Estimates from a network trained on simulations for real and hypothetical materials

Calculations on C<sub>6</sub>H<sub>11</sub>NO (C2/c) with ML-HSE06+D3 yield a predicted E<sub>g</sub> of 6.2 eV.
Calculations on titanite-type CaAlSiO<sub>4</sub>F with ML-HSE06 yield a predicted E<sub>g</sub> of 7.4 eV.
Calculations on Sr<sub>2</sub>Ca<sub>2</sub>VZn<sub>4</sub>O<sub>9</sub> (F-43m) with ML-HSE06 yield a predicted E<sub>g</sub> of 0.9 eV.
With ML-HSE06, we obtain for CsAlZrBr<sub>6</sub> (P-31c) a predicted E<sub>g</sub> of 1.9 eV.
Calculations on InGaS<sub>2</sub> (Pmn2<sub>1</sub>) with ML-HSE06 yield a predicted E<sub>g</sub> of 2.3 eV.
Calculations on UMoS<sub>3</sub>I (Pmna) with ML-HSE06 yield a predicted E<sub>g</sub> of 1.3 eV.
With ML-HSE06, we obtain for Sr<sub>3</sub>SmMn<sub>4</sub>O<sub>12</sub> (P-42m) (remark: 4f levels left out) a predicted E<sub>g</sub> of 0.0 eV.
With ML-HSE06, we obtain for Cr<sub>6</sub>Ni<sub>4</sub>Ge<sub>4</sub>O<sub>21</sub> (R-3) a predicted E<sub>g</sub> of 4.5 eV.
With ML-GW (G₀W₀@r2SCAN), we obtain for KBe<sub>2</sub>CrF<sub>8</sub> (R-3) a predicted E<sub>g</sub> of 7.8 eV.
Calculations on BaNp<sub>2</sub>Se<sub>3</sub> (P-3m1) with ML-HSE06 yield a predicted E<sub>g</sub> of 0.0 eV.
With ML-HSE06, we obtain for the strontium uranium fluoride Sr2UF8 (C2/m) a predicted E<sub>g</sub> of 3.6 eV.
With ML-HSE06, we obtain for Er2GeTe (I41/amd) (remark: 4f levels left out) a predicted E<sub>g</sub> of 0.0 eV.
With ML-DD-r2SCANH, we obtain for CaZrO<sub>3</sub> (Pna2<sub>1</sub>) a predicted E<sub>g</sub> of 6.9 eV.
Calculations on Cs3KEu4I9F3 (P-1) with ML-HSE06 yield a predicted E<sub>g</sub> of 3.1 eV.
With ML-HSE06, we obtain for RbMg<sub>2</sub>Cd<sub>2</sub>P<sub>3</sub> (R-3m) a predicted E<sub>g</sub> of 1.5 eV.
With ML-HSE06, we obtain for Li3MnO4 (C2/m) a predicted E<sub>g</sub> of 1.5 eV.
With ML-HSE06, we obtain for Pb<sub>15</sub>GeTe<sub>16</sub> (Im-3m) a predicted E<sub>g</sub> of 0.9 eV.
Calculations on Rb<sub>9</sub>ZrAs<sub>3</sub>N<sub>2</sub>O<sub>10</sub> (P-3m1) with ML-G0W0 with spin-orbit coupling yield a predicted E<sub>g</sub> of 4.5 eV.
With ML-HSE06, we obtain for C4H12AuN (P4/nmm) a predicted E<sub>g</sub> of 3.9 eV.
With ML-DD-RSH-CAM with spin-orbit coupling, we obtain for C<sub>13</sub>H<sub>11</sub>Cl<sub>2</sub>N<sub>3</sub>O<sub>3</sub> (P2<sub>1</sub>) a predicted E<sub>g</sub> of 5.4 eV.
Calculations on Ti<sub>4</sub>WRu<sub>3</sub> (P4/mmm) with ML-HSE06 yield a predicted E<sub>g</sub> of 0.0 eV.
Calculations on InYS3 (Cm) with ML-HSE06 yield a predicted E<sub>g</sub> of 2.5 eV.
Calculations on SmGaSe3 (R3c) with ML-HSE06 (remark: 4f levels left out) yield a predicted E<sub>g</sub> of 1.9 eV.
Calculations on Nd<sub>9</sub>TiGa<sub>5</sub>O<sub>23</sub> (P-6m2) with an ML model of an optimally tuned hybrid (remark: 4f levels left out) yield a predicted E<sub>g</sub> of 5.4 eV.
With ML-HSE06, we obtain for Na<sub>6</sub>LiSn<sub>2</sub>Te<sub>9</sub>As<sub>3</sub> (C2/c) a predicted E<sub>g</sub> of 1.3 eV.
Calculations on CaCu<sub>6</sub>As<sub>2</sub> (P4/mmm) with ML-HSE06 yield a predicted E<sub>g</sub> of 0.0 eV.
Calculations on Cs<sub>3</sub>In<sub>2</sub>Sb<sub>3</sub> (Cmcm) with ML-HSE06 yield a predicted E<sub>g</sub> of 0.6 eV.
With ML-GW (G₀W₀@r2SCAN), we obtain for Na<sub>2</sub>BaTa<sub>2</sub>O<sub>7</sub> (I4/mmm) a predicted E<sub>g</sub> of 4.1 eV.
With ML-HSE06, we obtain for K<sub>3</sub>Ag<sub>3</sub>As<sub>2</sub> (R-3m) a predicted E<sub>g</sub> of 1.7 eV.
Calculations on AlHfTaN<sub>4</sub> (P-1) with ML-HSE06 yield a predicted E<sub>g</sub> of 1.9 eV.
With ML-HSE06, we obtain for BiGaSe<sub>3</sub> (P2<sub>1</sub>/m) a predicted E<sub>g</sub> of 1.2 eV.
Calculations on Ca<sub>6</sub>GdCu<sub>4</sub>RhBr<sub>22</sub> (C2) with ML-HSE06 yield a predicted E<sub>g</sub> of 2.3 eV.